Learned estimates of DFT results for real and hypothetical materials

We ran ML-r2SCAN+rVV10 and r2SCAN on Rb6OF4 [R-3c] and found that its wavenumber ν̃ of the most intense IR line is 209 cm-1.
We ran ML-r2SCAN on GaNiF5 [C2221] and found that its wavenumber ν̃ of the most intense IR line is 479 cm-1.
When SmO2H2F [Pnma] is calculated with ML-r2SCAN, the wavenumber ν̃ of the most intense IR line is 687 cm-1.
We ran ML-r2SCAN+rVV10 and r2SCAN on Ba4SiP4 [P42/nmc] and found that its wavenumber ν̃ of the most intense IR line is 345 cm-1.
When CaCsI3 [P63/mmc] is calculated with ML-r2SCAN+U+rVV10 and HSE06, the wavenumber ν̃ of the most intense IR line is 195 cm-1.
When Sn15PbS32 [R-3m] is calculated with ML-r2SCAN+rVV10 and r2SCAN, the wavenumber ν̃ of the most intense IR line is 213 cm-1.
We ran ML-r2SCAN on Ho2Sm3H12Br3O12 [C2/m] and found that its wavenumber ν̃ of the most intense IR line is 1949 cm-1.
We ran ML-r2SCAN+rVV10 and r2SCAN on ReMo3S8 [P-6m2] and found that its wavenumber ν̃ of the most intense IR line is 357 cm-1.
We ran ML-r2SCAN on Ca3GeO5 [Cmcm] and found that its wavenumber ν̃ of the most intense IR line is 413 cm-1.
When SbW8I24O7 [P21/c] is calculated with ML-r2SCAN+U and HSE06, the wavenumber ν̃ of the most intense IR line is 614 cm-1.
We ran ML-r2SCAN on xenotime HoPO4 and found that its wavenumber ν̃ of the most intense IR line is 1008 cm-1.
When C13H8CuN4O6 [P-1] is calculated with ML-r2SCAN+rVV10 and r2SCAN, the wavenumber ν̃ of the most intense IR line is 2331 cm-1.
When V4Al4Ti7SiN24 [P2/m] is calculated with ML-r2SCAN+U and HSE06, the wavenumber ν̃ of the most intense IR line is 415 cm-1.
When KScGe2O6 [P63mc] is calculated with ML-r2SCAN, the wavenumber ν̃ of the most intense IR line is 712 cm-1.
When Al3O5H [Cc] is calculated with ML-r2SCAN, the wavenumber ν̃ of the most intense IR line is 1000 cm-1.
We ran ML-r2SCAN on KSr12Si4O26S2F [R-3m] and found that its wavenumber ν̃ of the most intense IR line is 986 cm-1.
We ran ML-r2SCAN on Na6Nb5MoOF35 [P1] and found that its wavenumber ν̃ of the most intense IR line is 672 cm-1.
We ran ML-r2SCAN on LaY7S12 [I212121] and found that its wavenumber ν̃ of the most intense IR line is 214 cm-1.
When BaBr2F8 [I-4] is calculated with ML-r2SCAN, the wavenumber ν̃ of the most intense IR line is 430 cm-1.
We ran ML-r2SCAN+U and HSE06 on VAlSbO6 [P42nm] and found that its wavenumber ν̃ of the most intense IR line is 409 cm-1.
We ran ML-r2SCAN+U and HSE06 on Mn(AsO4)F [P-1] and found that its wavenumber ν̃ of the most intense IR line is 716 cm-1.
We ran ML-r2SCAN+rVV10 and r2SCAN on InLaBa2Te5 [Cmc21] and found that its wavenumber ν̃ of the most intense IR line is 114 cm-1.
When Ge3As2Se3 [P21] is calculated with ML-r2SCAN+rVV10 and r2SCAN, the wavenumber ν̃ of the most intense IR line is 257 cm-1.
We ran ML-r2SCAN+rVV10 and r2SCAN on HgCsAsS3 [P21/c] and found that its wavenumber ν̃ of the most intense IR line is 323 cm-1.